Approximate values: calculated results with some random noise added.

Next is a Mo₂N(001) contact on PtS(101) (remark: this method failed a lab check: a barrier's change between two metals on one substrate), where approximate r2SCAN+rVV10 with HSE06 band edges puts the hole barrier height at about 0.42 eV.
Note on YPt₂ on GaN(10-10) (remark: this method failed its lab check): hole barrier height with approximate r2SCAN with HSE06 band edges is about 1.74 eV.
Property: hole barrier height; system: amorphous SiO₂ with a Sc₃Pt metal gate (remark: a learned potential made the glass; doubtful); approximate r2SCAN with HSE06 band edges value: 5.8 eV.
Our approximate r2SCAN+rVV10 with HSE06 band edges estimate of the hole barrier height for monolayer PtS2 on Nb(110) (remark: the sheet didn't stay whole; this method failed a lab check: a barrier's change between two contacts, against spectra) is 0.88 eV.
Within the approximate r2SCAN+rVV10 with HSE06 band edges approximation, the hole barrier height for P-3m1 PtTe2(0001) on C2/c Y2SiO5(10-1) (remark: this method failed a lab check: a barrier's change between two metals on one substrate) takes the value about 3.63 eV.
For the hole barrier height for crystalline NbYC2 on amorphous ZrO2 with 7 O/nm² between them (remark: a learned potential made the glass; doubtful), the approximate r2SCAN with HSE06 band edges value is 3.93 eV.
Using approximate r2SCAN with HSE06 band edges, we find that the hole barrier height for PtSn₄ on CdZnTe₂(001) (remark: this method failed its lab check) is about 0.66 eV.
The entry for I4/mmm ZrH2(112) on P2/c InTaO4(010) (remark: this method failed a lab check: a barrier's change between two metals on one substrate) records the approximate r2SCAN+rVV10 with HSE06 band edges hole barrier height as 3.8 eV.
We report the approximate r2SCAN+rVV10 with HSE06 band edges hole barrier height for a ZrRh₃(110) contact on Bi₂Al₄O₉(010) (remark: this method failed a lab check: a barrier's change between two metals on one substrate) as about 2.7 eV.
Modelling a CuTe(001) contact on LiH(100) (remark: this method failed a lab check: a barrier's change between two metals on one substrate) with approximate r2SCAN+rVV10 with HSE06 band edges, one finds that the hole barrier height is about 0.6 eV.
With exchange and correlation described by approximate r2SCAN+rVV10 with HSE06 band edges, the hole barrier height for a SrGa₄(112) contact on CuCrO₂(1-102) (remark: this method failed a lab check: a barrier's change between two metals on one substrate) is about 1.4 eV.
Next is CoSi2 on Si(001), with segregated Zn (remark: this method failed its lab check), where approximate r2SCAN with HSE06 band edges puts the hole barrier height at 1.17 eV.
For YIr₂ on ZnO(10-10) (remark: this method failed its lab check), approximate r2SCAN with HSE06 band edges gives the hole barrier height as 3.22 eV.
Going by approximate r2SCAN+rVV10 with HSE06 band edges, the hole barrier height for a Sr₃SnO(111) contact on CaMg₂Sb₂(0001) (remark: this method failed a lab check: a barrier's change between two metals on one substrate) should be about 1.2 eV.
For ZrZn₂ on AlN(10-10) (remark: this method failed its lab check), approximate r2SCAN with HSE06 band edges gives the hole barrier height as about 2.8 eV.
